compound & space group & case & method & remark & result \\
\hline
Ca3MgNb4V12O32 & C2/m & - & ML-r2SCAN+U & - & hydrostatic bulk modulus 158 GPa \\
ZnP2 & P43212 & Si on P's site & ML-r2SCAN, against HSE06's band edges & - & defect's deepest level, from the nearer band edge 0.8 eV \\
FrCs3H28C16O24 & Cc & - & ML-r2SCAN+rVV10 and r2SCAN & - & largest clamped film e31f 0.20 C/m² \\
MnTiAs2 & Pmn2_1 & - & ML-r²SCAN & - & largest atomic moment 3.8 μB \\
SrTi5O11 & P2_1/c & - & ML-HSE06 & - & birefringence 0.11 \\
W(110)/PbWO4(001) & - & - & ML-r2SCAN+rVV10 & - & spacing 1.6 Å \\
Ba2GeO3 & Pm & - & ML-r²SCAN & - & vibrational free energy (1000 K) -361 meV/atom \\
C7H5F2NO & P2_1 & vacant N site & ML-HSE06 & further charges may be stable & transition level below conduction band (+1/0) 3.7 eV \\
Sc3In3Ni4Sn2O12 & P1 & - & ML-r²SCAN & - & hole mass (along c) 2.2 m_e \\
GdTa4O12 & Pm & - & ML-r2SCAN+SOC & - & valence spin splitting coefficient α 0.102 eV Å \\
Ra5Cr2O10 & Cc & - & ML-r2SCAN+U & - & elastic constant (C12) 44 GPa \\
Sc6TeSe3S2 & C2/m & - & ML-r²SCAN & - & absorption of a small sphere in water (700 to 1350 nm) 9 μm²/μm³ \\
Na2ZnPtO4 & R-3 & - & ML-r²SCAN & - & vibrational free energy (1000 K) -233 meV/atom \\
Co2MoS & P4/mmm & - & ML-r²SCAN & - & elastic constant (C44) 62 GPa \\
Na2Mg3PuS6 & C2/m & - & ML-r²SCAN & - & density 3.8 g/cm³ \\
AlNi4Rh & F-43m & - & ML-r²SCAN & - & wavelength (dip in reflectance) 539 nm \\